Machine-learning estimates, not calculations

Cu(111) on In2O3(110) (bixbyite structure) / estimated r2SCAN+rVV10 (remark: this method failed a lab check: a work of adhesion's change between two substrates) / reversible work per unit area to separate the interface into two free surfaces 1.68 J/m^2
film of Cu(111) [Fm-3m] on BaTiO3(110) [P4mm] / estimated r2SCAN+rVV10 (remark: this method failed a lab check: work of separation) / work per unit area to separate the interface into two free surfaces 1.02 J/m^2